The numbers that follow are not calculations or measurements: all are machine-learned estimates of what the specified method would give. Some random noise has been added.

Applied to Mg on Ti's site next to vanadium on Ti's site in anatase TiO2 (I41/amd), ML-predicted HSE gives the binding energy (positive if they attract) (between neutral defects) as about 4.0 eV.
Applied to the platinum–scandium complex (Pt_i–Sc_i) in zinc telluride ZnTe, ML-predicted HSE gives the E_bind for neutral pair from neutral constituents (energy cost of separating the pair) as 1.2 eV.
With ML-predicted HSE, the Eb (neutral defects, energy cost of separating the pair) for a pair made of a phosphorus substitutional on oxygen and a sulfur substitutional on oxygen (P_O–S_O) in hexagonal La2O3 is -1.0 eV.
Entry for Ta on Si's site next to interstitial O in zinc-blende SiGe (F-43m, an ordered alloy): ML-predicted HSE association energy (positive means attraction) for neutral defects = about 1.7 eV.
The ML-predicted HSE prediction for the binding energy E_b for neutral pair from neutral constituents (isolated defects minus complex) of a nearest-neighbor Br_O–N_i pair in anatase titanium dioxide is 2.2 eV.
ML-predicted HSE puts the association energy (energy released on pairing) for neutral defects for a vacancy–In defect pair (v_Sr–In_Sr) in tetragonal O3SrTi at 2.6 eV.
Checked the ML-predicted r²SCAN minimum segregation energy (interface minus semiconductor interior, at the most favourable site) for a substitutional Te atom at the interface of Si(001) with an overlayer of TiRh<sub>3</sub> (remark: an idealized interface) and got about -1.53 eV.
System: Au at an interstitial site at the buried interface of ScSi-covered SiGe(001) (remark: an idealized interface); functional: ML-predicted r²SCAN; best-site segregation energy (interface minus semiconductor interior): -2.64 eV.
For Al<sub>0.7</sub>Ca<sub>0.3</sub>O<sub>1.35</sub> on SiGe<sub>3</sub>(001) with the Na_i defect at the interface (remark: an idealized interface; a learned potential made the glass), we find the ML-predicted r²SCAN dopant segregation energy to be -2.4 eV.
For reference, the ML-predicted HSE binding energy E_b (positive means attraction) for neutral pair from neutral constituents for a defect pair of a cadmium substitutional and a ruthenium substitutional in germanium is 0.2 eV.
The ML-predicted r²SCAN number for the segregation energy (minimum dopant energy over interface sites minus its energy within the semiconductor) of one Fe atom in an interstitial position placed at the Hf<sub>5</sub>Si<sub>3</sub>-on-Ge(001) interface (remark: an idealized interface) is about -2.90 eV.
The Eb for neutral pair from neutral constituents (positive if bound) for Ge on Si's site next to interstitial Mn in diamond cubic Si (Fd-3m), according to ML-predicted HSE, is 0.2 eV.
The ML-predicted HSE binding energy E$_{b}$ (positive if bound) for neutral defects for a substitutional Pd impurity next to interstitial Co in diamond-cubic germanium (Fd$\bar{3}$m) is about 1.4 eV.
For reference, the ML-predicted HSE E_bind for neutral defects (positive = bound) for C at an interstitial site neighboring Pt at an interstitial site in cuprite Cu2O is 1.97 eV.
The relaxed separation work obtained with ML-predicted r²SCAN for Rh(111) deposited over 3.5 atoms of S per square nanometre on KBr(001) (rock salt type) (remark: not checked against measurements) is 0.1 J m-2.
The ML-predicted HSE prediction for the binding energy of the complex (neutral defects, energy released on pairing) of a complex of an Y-for-Ge substitution and interstitial Hf (Y_{Ge}–Hf_{i}) in zinc-blende SiGe (atomically ordered alloy) is about 2.4 eV.
